Formula, Symmetry, Theory, ε(0)
VWO₄, P-1, ML-r2SCAN+U and HSE06, 19.3
Ca3BiAs, Pmmn, ML-DFT-r2SCAN, 21.2
LaS₂, P2₁/c, ML-DFT-r2SCAN, 19.5
MgSiP₂, P2₁2₁2, ML-r2SCANh, 9.6
Sr₃GeS₅, Pnma, ML-r2SCAN and r2SCAN+rVV10, 12.3
Li₃LaN₂, Cm, ML-DFT-HSE06, 23.1
TlSbS₂, P2₁/c, ML-r2SCAN and r2SCAN+rVV10, 36.5
BiNi₂AlO₆, P-3c1, ML-r2SCAN+U and HSE06, 11.5
Li8OBr3Cl3, R-3m, ML-r2SCAN and HSE06, 10.1
Ca2MgIrO6, P21/c, ML-r2SCAN and HSE06, 17.2
Sr₄HoSn₃RhSe₆O₄, R-3c, ML-DFT-r2SCAN, 31.4
MgFe₂Cu₂Ge₂O₉, I-4, ML-DFT-r2SCAN, 11.6